Ti0.432Ni0.108Ta0.22V0.24C is known to have a room-temperature ML-estimated modulus of elasticity of 440 GPa.
PF₃ is known to have a room-temperature ML-estimated melting point of 100 K.
RbCu₂.₆₄Ag₀.₃₆S₂ is known to have a room-temperature ML-estimated band gap E_g of 1.3 eV.
In₃Nb is known to have a room-temperature ML-estimated melting point of 1400 K.
CsKMn2As2 is known to have a room-temperature ML-estimated lattice thermal conductivity of 2.45 W/(m K).
B₄H₄N₆Zn is known to have a room-temperature ML-estimated average volume per atom of 8.6 Å³.
orthorhombic Ca(OH)₂·H₂O (Pmc2₁) is known to have a room-temperature ML-estimated high-frequency dielectric constant of 2.58.
Au₂Br is known to have a room-temperature ML-estimated enthalpy of formation ΔH_f of 0.04 eV/atom.
Cd₀.₀₇Zn₀.₉₃Te is known to have a room-temperature ML-estimated thermal conductivity λ of 9 W m⁻¹ K⁻¹.
Ti4Te2O is known to have a room-temperature ML-estimated Debye temperature of 254 K.
Rh₂NaS₂ is known to have a room-temperature ML-estimated maximum zone-centre phonon frequency of 370 cm⁻¹.
KSbO₂ is known to have a room-temperature ML-estimated band gap E_g of 2.8 eV.
Ho2CuO4 [I41/amd] is known to have a room-temperature ML-estimated elastic constant C44 of 30.2 gigapascals.
rhombohedral GaMgSbS [R3m] is known to have a room-temperature ML-estimated band gap E_g of 1.4 eV.
EuCRh3 is known to have a room-temperature ML-estimated average volume per atom of 14.0 Å³.
ScNiSb₀.₈P₀.₂ is known to have a room-temperature ML-estimated band gap E_g of 0.24 eV.